| Compound | Symmetry | Functional | max. plasma freq. [eV] |
|---|---|---|---|
| AgZnMg2 | R-3m | ML-r2SCAN | 8.0 |
| W2MnY5B2 | #127 | ML-r2SCAN | 2.4 |
| SrRuSn2 | P21/m | ML-r2SCAN | 3.9 |
| RbBaSn3Hg9 | Imm2 | ML-r2SCAN | 3.9 |
| Sr6Zn5Fe10Ag12 | #69 | ML-r2SCAN | 3.3 |
| HfZr2Co | #132 | ML-r2SCAN | 3.8 |
| Sc6Ru5Pd | Immm | ML-r2SCAN | 6.0 |
| LaNiRhSb2 | P4/nmm | ML-r2SCAN | 3.9 |